* amorphous Mg–Hf–Si–O (22.4 at.% Mg, 14.3 at.% Hf, 4.1 at.% Si and 59.2 at.% O): ML-r²SCAN+rVV10 (remark: a learned potential made the glass) formation energy per atom -3.28 eV atom⁻¹
* amorphous Al63Si24Ba9Sr4 oxide: ML-r²SCAN+rVV10 (remark: a learned potential made the glass) formation energy per atom -3.19 eV atom⁻¹
* amorphous AgGeSeS (atomic ratio Ag:Ge:Se:S = 8:12:72:8): ML-r²SCAN+rVV10 (remark: a learned potential made the glass) formation energy per atom -0.01 eV atom⁻¹
* amorphous Hf–Zr–Al–La–O (16.5 at.% Hf, 8.4 at.% Zr, 6.7 at.% Al, 3.5 at.% La and 65 at.% O): ML-r²SCAN+rVV10 (remark: a learned potential made the glass) formation energy per atom -3.64 eV atom⁻¹
* amorphous In–Ge–O (23.9 at.% In, 13.4 at.% Ge and 62.7 at.% O): ML-r²SCAN+rVV10 (remark: a learned potential made the glass) formation energy per atom -1.77 eV atom⁻¹
* amorphous Sn–Zr–O (29 at.% Sn, 4.3 at.% Zr and 66.7 at.% O): ML-r²SCAN+rVV10 (remark: a learned potential made the glass) formation energy per atom -1.98 eV atom⁻¹
* amorphous Nb–Al–Hf–Ta–O (12.6 at.% Nb, 10.7 at.% Al, 5.5 at.% Hf, 3.6 at.% Ta and 67.6 at.% O): ML-r²SCAN+rVV10 (remark: a learned potential made the glass) formation energy per atom -3.11 eV atom⁻¹
* amorphous Ta–B–La–O (19.1 at.% Ta, 7.1 at.% B, 6.1 at.% La and 67.6 at.% O): ML-r²SCAN+rVV10 (remark: a learned potential made the glass) formation energy per atom -3.08 eV atom⁻¹
* amorphous GeTeSe (atomic ratio Ge:Te:Se = 38:52:10): ML-r²SCAN+rVV10 (remark: a learned potential made the glass) formation energy per atom 0.02 eV atom⁻¹
* amorphous Sc–B–O–N (34.3 at.% Sc, 6.5 at.% B, 55 at.% O and 4.1 at.% N): ML-r²SCAN+rVV10 (remark: a learned potential made the glass) formation energy per atom -3.46 eV atom⁻¹
* amorphous Hf–Zr–Ba–O (17 at.% Hf, 12.1 at.% Zr, 6.4 at.% Ba and 64.5 at.% O): ML-r²SCAN+rVV10 (remark: a learned potential made the glass) formation energy per atom -3.65 eV atom⁻¹
* amorphous Sr–Si–P–O (16.2 at.% Sr, 15.1 at.% Si, 6.4 at.% P and 62.3 at.% O): ML-r²SCAN+rVV10 (remark: a learned potential made the glass) formation energy per atom -3.09 eV atom⁻¹
* amorphous CoZrB (atomic ratio Co:Zr:B = 56:9:35): ML-DFT (r2SCAN) (remark: a learned potential made the glass) formation energy per atom -0.15 eV atom⁻¹
* amorphous AsSbPS (atomic ratio As:Sb:P:S = 43:20:9:28): ML-r²SCAN+rVV10 (remark: a learned potential made the glass) formation energy per atom 0.02 eV atom⁻¹
* amorphous NaNH (atomic ratio Na:N:H = 35:41:24, 2.405 g/cc): ML-r²SCAN+rVV10 (remark: a learned potential made the glass) formation energy per atom -0.38 eV atom⁻¹
* amorphous Nb–Hf–O (25.8 at.% Nb, 3.2 at.% Hf and 71 at.% O): ML-r²SCAN+rVV10 (remark: a learned potential made the glass) formation energy per atom -2.93 eV atom⁻¹
* amorphous GeTeSeS (atomic ratio Ge:Te:Se:S = 42:25:9:24): ML-r²SCAN+rVV10 (remark: a learned potential made the glass) formation energy per atom -0.08 eV atom⁻¹
* amorphous Sr55B45 oxide: ML-r²SCAN+rVV10 (remark: a learned potential made the glass) formation energy per atom -3.01 eV atom⁻¹
* amorphous Ta–Mg–Ca–O–N (28.4 at.% Ta, 6.4 at.% Mg, 3 at.% Ca, 25.5 at.% O and 36.7 at.% N): ML-r²SCAN+rVV10 (remark: a learned potential made the glass) formation energy per atom -2.02 eV atom⁻¹
* amorphous Si–Al–Nb–O (22 at.% Si, 5.7 at.% Al, 5.7 at.% Nb and 66.7 at.% O): ML-r²SCAN+rVV10 (remark: a learned potential made the glass) formation energy per atom -2.96 eV atom⁻¹
* amorphous Hf–Al–Si–O (17.6 at.% Hf, 10.9 at.% Al, 6.7 at.% Si and 64.9 at.% O): ML-r²SCAN+rVV10 (remark: a learned potential made the glass) formation energy per atom -3.42 eV atom⁻¹
* amorphous ZrAuCu (atomic ratio Zr:Au:Cu = 67:27:6): ML-DFT (r2SCAN) (remark: a learned potential made the glass) formation energy per atom -0.28 eV atom⁻¹
* amorphous Si–B–O–N (25 at.% Si, 11.2 at.% B, 57.4 at.% O and 6.4 at.% N): ML-r²SCAN+rVV10 (remark: a learned potential made the glass) formation energy per atom -2.62 eV atom⁻¹
* amorphous Ta–Ti–Zr–Y–O (11.8 at.% Ta, 9.9 at.% Ti, 6.4 at.% Zr, 3.8 at.% Y and 68 at.% O): ML-r²SCAN+rVV10 (remark: a learned potential made the glass) formation energy per atom -3.34 eV atom⁻¹